At the ML-r2SCAN level, Ni and Si on each other's sites in TiNi2Si2 (I4/mmm) (charge: 0) shows an energy to exchange two nearby atoms of 1.9 eV.
According to ML-r2SCAN, N and O on each other's sites in V5ON4 (Immm) (charge: 0) has an energy to exchange two nearby atoms of -0.2 eV.
At the ML-r²SCAN+rVV10 level, Nb and Sb on each other's sites in Nb3SbTe6 (R-3m) (charge: 0) shows an energy to exchange two nearby atoms of 2.4 eV.
According to ML-r2SCAN, the Bi_Te + Te_Bi antisite pair in Bi3Te (Pm-3n, #223) (charge: 0) has an energy to exchange two nearby atoms of 0.1 eV.
At the ML-r2SCAN level, the Ti_Cr + Cr_Ti antisite pair in CrTiAsO6 (P-31c, #163) (charge: 0) shows an energy to exchange two nearby atoms of 0.4 eV.
According to ML-r2SCAN, the Co_Ge + Ge_Co antisite pair in Co2Ge (Pnma, #62) (charge: 0) has an energy to exchange two nearby atoms of 1.1 eV.
According to ML-r2SCAN, Co and Pd on each other's sites in Co3PdSb4 (P63/mmc) (charge: 0) has an energy to exchange two nearby atoms of 0.3 eV.
According to ML-r2SCAN, the Co_Si + Si_Co antisite pair in KCo2Si2 (I4/mmm, #139) (charge: 0) has an energy to exchange two nearby atoms of 2.9 eV.
According to ML-r2SCAN, the Se_S + S_Se antisite pair in Y8CSe3S3 (R-3m, #166) (charge: 0) has an energy to exchange two nearby atoms of 0.1 eV.
At the ML-r2SCAN level, the Ga_Cu + Cu_Ga antisite pair in Dy4Ga12CoCu2 (P-6m2, #187) (charge: 0) shows an energy to exchange two nearby atoms of 0.3 eV.
According to ML-r²SCAN+rVV10, the Cd_Mg + Mg_Cd antisite pair in ordered Mg0.5Cd0.5Se (I-42d, #122) (charge: 0) has an energy to exchange two nearby atoms of 0.1 eV.
At the ML-r²SCAN+rVV10 level, the Bi_Mn + Mn_Bi antisite pair in Bi2MnTe4 (R-3m, #166) (charge: 0) shows an energy to exchange two nearby atoms of 0.3 eV.